F-43m InP(110) on Cmce Bi2TeO6(111) by ML-r²SCAN+rVV10 → interface dipole -0.3 eV
P6222 TaGe2(0001) on Ia-3 Sc2O3(100) by ML-r²SCAN+rVV10 → interface dipole 1.4 eV